Values estimated by a neural network for possibly hypothetical materials (not first-principles results):

Q: What does ML-r2SCAN+U give for Ca3MnO4 (Pmn21) (remark: without LO-TO splitting)?
A: The highest-frequency Γ mode without LO–TO splitting is 520 cm^-1.

Q: What does ML-DFT (r2SCAN) give for WLu<sub>2</sub>O<sub>6</sub> (I4/mmm) (remark: without LO-TO splitting)?
A: The highest-frequency Γ mode without LO–TO splitting is 901 cm^-1.

Q: What does ML-DFT (r2SCAN) give for CuAu<sub>2</sub>PO<sub>4</sub> (P1) (remark: without LO-TO splitting)?
A: The highest-frequency Γ mode without LO–TO splitting is 1088 cm^-1.

Q: What does ML-DFT (r2SCAN) give for MgSi<sub>4</sub>P<sub>6</sub>O<sub>24</sub> (C2/c) (remark: without LO-TO splitting)?
A: The highest-frequency Γ mode without LO–TO splitting is 1350 cm^-1.

Q: What does ML-DFT (r2SCAN) give for Sc4Al2GeO11 (C2/c) (remark: without LO-TO splitting)?
A: The highest-frequency Γ mode without LO–TO splitting is 795 cm^-1.

Q: What does ML-r2SCAN+rVV10 give for SnSb2Te4 (Pbam) (remark: without LO-TO splitting)?
A: The highest-frequency Γ mode without LO–TO splitting is 170 cm^-1.

Task: estimate the ML-r2SCAN+rVV10 result for Mg<sub>7</sub>Po<sub>7</sub>BSb<sub>15</sub> (Cm) (remark: without LO-TO splitting).
Answer: highest-frequency Γ mode without LO–TO splitting 464 cm^-1

Task: estimate the ML-DFT (r2SCAN) result for Nd2ZnTiO6 (P-1) (remark: without LO-TO splitting).
Answer: highest-frequency Γ mode without LO–TO splitting 708 cm^-1